Machine-learning estimates, not calculations

{"formula": "ordered Hf₀.₅Zr₀.₅O₂", "sg": "Pc, No. 7", "case": "C-Ge pair (C_O–Ge_Zr), ordered arrangement of the alloy atoms", "xc": "ML-predicted hybrid DFT (HSE06)", "pairing energy (positive means attraction) for C_O⁶⁺ + Ge_Zr⁰ -> (C_O-Ge_Zr)⁶⁺ [eV]": 1.43}
{"formula": "sapphire (Al₂O₃)", "case": "As-Zr pair (As_O–Zr_Al)", "xc": "surrogate hybrid DFT (HSE06)", "pairing energy (positive means attraction) for As_O⁺ + Zr_Al⁺ -> (As_O-Zr_Al)²⁺ [eV]": 0.09}
{"formula": "h-BN", "sg": "P63/mmc", "case": "pair made of Cu incorporated on the B sublattice and Hf incorporated on the B sublattice", "xc": "estimated hybrid DFT (HSE06)", "pairing energy (positive means attraction) for Cu_B²⁻ + Hf_B⁺ -> (Cu_B-Hf_B)⁻ [eV]": 2.23}
{"formula": "sphalerite-type CdTe", "case": "Sn-Zn pair (Sn_Cd–Zn_Cd)", "xc": "ML-predicted hybrid DFT (HSE06)", "pairing energy (positive means attraction) for n-type limit, EF = Ec [eV]": 0.13}
{"formula": "argutite (GeO₂)", "case": "P-C pair (P_O–Cᵢ)", "xc": "ML-estimated hybrid DFT (HSE06)", "pairing energy (positive means attraction) for P_O³⁺ + Cᵢ⁴⁺ -> (P_O-Cᵢ)⁷⁺ [eV]": -1.76}
{"formula": "4H-SiC", "case": "defect pair of an Al-for-C substitution and a vanadium-for-Si substitution", "xc": "ML-hybrid DFT (HSE06)", "pairing energy (positive means attraction) for Al_C⁻ + vanadium_Si⁰ -> (Al_C-vanadium_Si)⁻ [eV]": 0.65}
{"formula": "InGaZnO4", "sg": "P2/m", "case": "Al on Ga's site next to Ta on Ga's site, an ordered alloy", "xc": "surrogate hybrid DFT (HSE06)", "pairing energy (positive means attraction) for Al_Ga⁰ + Ta_Ga²⁺ -> (Al_Ga-Ta_Ga)²⁺ [eV]": 0.08}
{"formula": "A-La₂O₃", "case": "C-C pair (C_O–C_O)", "xc": "ML-estimated hybrid DFT (HSE06)", "remark": "shallow levels aren't counted", "(−/2−) level relative to the valence band maximum [eV]": 4.11}